compound	space group	system	functional	remark	result
YSF	P4/nmm	Ca atom occupying an Y lattice site (Ca_Y), in the growth limit that most favours this defect	ML-r2SCAN with HSE06 band edges	further charges may be stable	E_form (E_F at midgap) 0.57 eV
Ca3Au4Sb4	C2/m	(001) surface plane	ML-r2SCAN+rVV10	-	specific surface energy 0.66 J/m²
Be2SnSiAs4	I-4	P atom occupying a Si lattice site (P_Si), in the growth limit that most favours this defect	ML-r2SCAN with HSE06 band edges	further charges may be stable	E_form (E_F at midgap) 1.06 eV
Ag5As6	C2/m	-	ML-r2SCAN	-	shear elastic modulus 18.9 GPa